CuS/AlGaN2 (000-1) stack by ML-r2SCAN with HSE06 band edges (remark: this method failed a lab check) -> electron barrier 2.93 eV
Be5Au/AlSb (110) stack by ML-r2SCAN with HSE06 band edges (remark: this method failed a lab check) -> electron barrier 0.87 eV
ScSb on GaSb(001) by ML-r2SCAN with HSE06 band edges (remark: this method failed a lab check) -> electron barrier 0.36 eV
Re/AlGaN2 (10-10) stack by ML-r2SCAN with HSE06 band edges (remark: this method failed a lab check) -> electron barrier 1.90 eV
PdSi/AlN (0001) stack by ML-r2SCAN with HSE06 band edges (remark: this method failed a lab check) -> electron barrier 2.72 eV
ZrB12/Ge (100) stack by ML-r2SCAN with HSE06 band edges (remark: this method failed a lab check) -> electron barrier 0.50 eV
V5Si3 on AlSb(001) by ML-r2SCAN with HSE06 band edges (remark: this method failed a lab check) -> electron barrier 0.99 eV
WIr3/AlP (001) stack by ML-r2SCAN with HSE06 band edges (remark: this method failed a lab check) -> electron barrier 0.69 eV
ScRh3/Si (100) stack, with W segregation by ML-r2SCAN with HSE06 band edges (remark: this method failed a lab check) -> electron barrier 0.52 eV
YSe on BP(001) by ML-r2SCAN with HSE06 band edges (remark: this method failed a lab check) -> electron barrier 1.31 eV
RuO2/H-terminated diamond (111) stack by ML-r2SCAN with HSE06 band edges (remark: this method failed a lab check) -> electron barrier 4.80 eV
GdSi/AlN (000-1) stack by ML-r2SCAN with HSE06 band edges (remark: this method failed a lab check; 4f levels left out) -> electron barrier 2.77 eV
Ni3Si/BP (001) stack by ML-r2SCAN with HSE06 band edges (remark: this method failed a lab check) -> electron barrier 1.33 eV
Nb/SiGe (100) stack by ML-r2SCAN with HSE06 band edges (remark: this method failed a lab check) -> electron barrier 0.54 eV
V3Pt/In2AsP (001) stack by ML-r2SCAN with HSE06 band edges (remark: this method failed a lab check) -> electron barrier 0.06 eV
Ag3Sn on AlGaN2(0001) by ML-r2SCAN with HSE06 band edges (remark: this method failed a lab check) -> electron barrier 1.53 eV
YGa6/SiGe (110) stack by ML-r2SCAN with HSE06 band edges (remark: this method failed a lab check) -> electron barrier 0.66 eV
Nb3Pt/H-terminated diamond (111) stack by ML-r2SCAN with HSE06 band edges (remark: this method failed a lab check) -> electron barrier 4.52 eV
NbIr/InAlAs2 (110) stack by ML-r2SCAN with HSE06 band edges (remark: this method failed a lab check) -> electron barrier 0.44 eV
Cr3Ga on InGaAs2(001) by ML-r2SCAN with HSE06 band edges (remark: this method failed a lab check) -> electron barrier -0.04 eV
HfSi2 on GaN(0001) by ML-r2SCAN with HSE06 band edges (remark: this method failed a lab check) -> electron barrier 0.28 eV
VB/α-Ga2O3 (0001) stack by ML-r2SCAN with HSE06 band edges (remark: this method failed a lab check) -> electron barrier 0.01 eV
La3Se4/AlGaN2 (10-10) stack by ML-r2SCAN with HSE06 band edges (remark: this method failed a lab check) -> electron barrier 1.45 eV
RuB2/Ge (100) stack by ML-r2SCAN with HSE06 band edges (remark: this method failed a lab check) -> electron barrier 0.58 eV